Estimated by a model fitted to DFT

According to ML-r2SCAN, F_Se bound to a nearest-neighbour Se vacancy, q = +1 in ZnSe (F-43m) (zinc-blende) has a migration barrier of 2.23 eV. At the surrogate HSE06 level, Hf migration by the interstitial mechanism in ZrO2 (P42/nmc) (tetragonal, charge +2) shows a migration energy of 2.3 eV. According to surrogate r2SCAN, interstitial C with charge +4 in Cu2O (cuprite) has an activation energy for migration of 1.06 eV. According to ML-estimated r2SCAN, Ca on interstitial sites [+2] in Sc2O3 (Ia-3) (bixbyite) has a long-range migration barrier of 1.83 eV. According to ML-r2SCAN, the -2 state of W substituting Ga and migrating via a Ga vacancy in GaP (F-43m) (zinc-blende) has an energy barrier for diffusion (excluding formation) of 2.38 eV. According to ML-predicted r2SCAN, migration of interstitial Re in HfO2 (P21/c) (monoclinic, charge 0) has a migration barrier of 2.66 eV. According to estimated r2SCAN, the interstitial Hf atom in charge state +4 in Si2N2O (Cmc21) (orthorhombic) has an activation energy for migration of 1.49 eV. At the surrogate r2SCAN meta-GGA level, Zr-vacancy-assisted migration of Zr-site vanadium in rock-salt ZrN (Fm$\bar{3}$m, no. 225) shows a migration barrier of 3.89 eV. According to ML-predicted HSE06, the interstitial Au atom carrying total charge -1 in silicon has a long-range migration barrier of 0.67 eV. At the ML-predicted HSE06 level, I_i^+3 in SiC (P63mc) (4H) shows a rate-limiting migration barrier of 2.71 eV. According to ML-estimated HSE06, C_O–V_O pair in charge state 0 in GeO2 (P3121) (α-quartz) has a migration barrier of 3.13 eV. According to estimated r2SCAN, I_Ge bound to a nearest-neighbour Ge vacancy carrying total charge -1 in germanium has a migration barrier of 1.43 eV. At the ML-estimated HSE06 level, Ta atom at an interstitial site with charge +2 in MoS2 (bulk 2H) shows a diffusion barrier of 1.53 eV. At the ML-r2SCAN level, vacancy-assisted Ga on Au sites (with V_Au) in Au (Fm-3m) (fcc) shows a migration barrier of 0.62 eV. At the ML-predicted r2SCAN level, Se(i) in the 0 charge state in bixbyite Y2O3 shows a migration barrier of 1.16 eV. According to ML-estimated r2SCAN, Ta migration by the interstitial mechanism in ZnTe (F-43m) (zinc-blende, charge +5) has a diffusion barrier of 1.83 eV.